Surrogate-model predictions

At the estimated r2SCAN+rVV10 level, Im-3m Cs(110) on Fm-3m ThN(100) shows a work of separation of 0.3 J/m².

According to estimated r2SCAN+rVV10, the I4/mcm Ta5Si3(110)/Fm-3m Al(110) interface has a work of separation of 3.5 J/m².

According to estimated r2SCAN+rVV10, the Pbca ZnAs(100)/R-3c LaAlO3(10-14) interface has a work of separation of 0.7 J/m².

At the estimated r2SCAN+rVV10 level, Pm-3m TaIr3(110) on Fm-3m TaN(100) shows a work of separation of 4 J/m².

According to estimated r2SCAN+rVV10, the P4/mmm NbIr(100)/Pnma Mg2SiO4(101) interface (remark: this method failed a lab check: work of separation) has a work of separation of 2.2 J/m².

According to estimated r2SCAN+rVV10, the P6/mmm LaCu2(10-10)/I4/mcm CoSn2(101) interface has a work of separation of 2.3 J/m².

At the estimated r2SCAN+rVV10 level, Pm-3n Nb3Te(111) on P63/mmc Mo2GaC(0001) shows a work of separation of 4.3 J/m².

At the estimated r2SCAN+rVV10 level, P63/mmc PtSb(10-10) on Fd-3m MgAl2O4(110) (remark: this method failed a lab check: work of separation) shows a work of separation of 0.9 J/m².

At the estimated r2SCAN+rVV10 level, the Pnnm PtGe2(110)/P4/nmm CaHI(001) interface (remark: this method failed a lab check: work of separation) shows a work of separation of 0.2 J/m².

At the estimated r2SCAN+rVV10 level, the P6222 NbSi2(0001)/R3m InSe(0001) interface (remark: this method failed a lab check: work of separation) shows a work of separation of 0.7 J/m².

At the estimated r2SCAN+rVV10 level, the Cmc21 MoP2(010)/P42/mnm CrO2(110) interface shows a work of separation of 1.3 J/m².

According to estimated r2SCAN+rVV10, the I4/mcm Mo5Si3(100)/I4/mmm Ca4Bi2O(001) interface (remark: this method failed a lab check: work of separation) has a work of separation of 1.5 J/m².

According to estimated r2SCAN+rVV10, Pm-3m YZn(110) on Pnma Ru2Si(010) has a work of separation of 3.5 J/m².

According to estimated r2SCAN+rVV10, the I4/mmm Ca4As2O(001)/P42/mnm NiF2(110) interface has a work of separation of 0.8 J/m².

At the estimated r2SCAN+rVV10 level, the Fm-3m RbF(100)/P4/nmm SnO(001) interface shows a work of separation of 0.2 J/m².

At the estimated r2SCAN+rVV10 level, the P4/nmm CuMnAs(100)/P63/m Si3N4(0001) interface (remark: this method failed a lab check: work of separation) shows a work of separation of 2.3 J/m².

At the estimated r2SCAN+rVV10 level, the I41/amd MoB(001)/I23 Bi12SiO20(100) interface (remark: this method failed a lab check: work of separation) shows a work of separation of 1.4 J/m².

According to estimated r2SCAN+rVV10, F-43m AlSb(110) on Pnnm PtO2(100) has a work of separation of 3.3 J/m².

At the estimated r2SCAN+rVV10 level, the Im-3m Nb(110)/I41/amd ThSiO4(110) interface (remark: this method failed a lab check: work of separation) shows a work of separation of 1.7 J/m².

At the estimated r2SCAN+rVV10 level, the B-terminated NbB2(0001) (aluminium diboride structure)–Ni(111) interface (remark: this method has passed no lab check, and failed one on pairs that react) shows a work of separation of 4.7 J/m².

At the estimated r2SCAN+rVV10 level, the Fd-3m YRh2(111)/Fm-3m K2Se(111) interface (remark: this method failed a lab check: work of separation) shows a work of separation of 1.3 J/m².

At the estimated r2SCAN+rVV10 level, the Cmcm SrSn(010)/Pnma BaSi2O5(100) interface (remark: this method failed a lab check: work of separation) shows a work of separation of 0.8 J/m².

At the estimated r2SCAN+rVV10 level, the Fm-3m TiC(100)/P63/mmc Sr(0001) interface shows a work of separation of 1.6 J/m².

At the estimated r2SCAN+rVV10 level, the I-42d ZnCN2(110)/Fm-3m SrCl2(110) interface shows a work of separation of 0.6 J/m².